These calculated values have been blurred a little, so none is exact

monoclinic ZrO2 in P21/c, Ta on Zr's site next to interstitial O by approximate HSE06 (remark: Ta_Zr–O_i(+1) is lower with its parts further apart) → thermodynamic +1/-1 level above the valence band 1.88 eV
diamond cubic Si, complex of indium replacing a silicon atom and nitrogen substituting for silicon by approximate HSE06 → binding energy (positive if they attract) (In_Si(-1) + N_Si(+1) → In_Si–N_Si(0)) 2.6 eV
cuprite Cu2O, Cl on the O site paired with Na on the Cu site by approximate HSE06 → equilibrium binding energy at the valence band's top 0.11 eV
HfZrO4 in Pc, complex of aluminum at a hafnium site and interstitial hydrogen, an ordered alloy by approximate HSE06 → binding energy (positive if they attract) (between neutral defects) 4.87 eV
monoclinic HfO2, Ba occupying one Hf site as a nearest neighbour of one Ba atom in place of a host Hf atom by approximate HSE06 (remark: a lower state of Ba_Hf–Ba_Hf(+1) may be missing; the host may rearrange around Ba_Hf(+1); a lower state of Ba_Hf(+1) may be missing; the host may rearrange around Ba_Hf(0)) → fixed-charge binding energy for Ba_Hf(0) + Ba_Hf(+1) → Ba_Hf–Ba_Hf(+1) 2.24 eV
diamond-cubic Ge in Fd-3m, V_Ge vacancy by approximate HSE06 → 0/-1 transition level relative to the CBM (downward) 0.6 eV
molybdenite (MoS2) in P63/mmc, O-on-S substitution paired with the Ti_Mo substitutional defect at nearest-neighbour distance by approximate HSE06 → binding energy (positive if they attract) (O_S(0) + Ti_Mo(-1) → O_S–Ti_Mo(-1)) 0.22 eV
rhombohedral LaAlO3, N at an O site beside N at an O site by approximate HSE06 → +2/+1 charge-state transition energy above the VBM 1.79 eV
hexagonal La2O3, 1NN complex of one N atom in place of a host O atom with the N_O substitutional defect by approximate HSE06 (remark: the host may rearrange around N_O–N_O(+8); N_O–N_O(+8) may not be converged; N_O(+4) may not be converged; a level of N_O–N_O may be missing) → binding energy of the pair in charge state +8 -0.85 eV
rutile SnO2, gallium at a tin site next to a Ta_Sn substitution by approximate HSE06 → +1/0 level relative to the VBM 0.23 eV
Al2O3 in R-3c, interstitial P [-1], corundum by approximate HSE06 → long-range migration barrier (in all three dimensions) 1.23 eV
rock-salt MgO, substitutional Be on the Mg sublattice diffusing with a Mg vacancy, q = -2 by approximate r2SCAN → migration energy (in all three dimensions) 1.78 eV
crystalline InGaZnO4, with Ga and Zn ordered in rows, complex of Li in place of one Zn atom and a N_O substitution by approximate HSE06 (remark: the host may rearrange around Li_Zn–N_O(+6); Li_Zn–N_O(+6) may not be converged; Li_Zn–N_O(+4) has rearranged away from the named sites; Li_Zn–N_O(+4) may not be converged) → (+6/+4) level measured from the valence band maximum 0 eV
bixbyite In2O3, Ti-on-In substitution paired with an interstitial H atom at nearest-neighbour distance by approximate HSE06 → binding energy when E_F lies at mid-gap -0.28 eV
rutile TiO2, nearest-neighbour configuration of F at a site normally held by O and F occupying one O site by approximate HSE06 (remark: sensitive to the host's soft mode) → +2/0 ionization level above the VBM 2.46 eV
zinc-blende ZnS, Cl on the S site paired with substitutional Cl on the S sublattice by approximate HSE06 (remark: the host may rearrange around Cl_S–Cl_S(0)) → transition level above valence band (+2/0) 3.02 eV